# Predictions of a model fitted to DFT (not first-principles results)

MnNO3 (space group R-3c), (10-14) surface; ML-r²SCAN+U+rVV10; ionization energy 6.02 eV
IrNi$_3$O$_8$ (space group #10), neutral O vacancy, O-rich; ML-r2SCAN; energy of formation 1.33 eV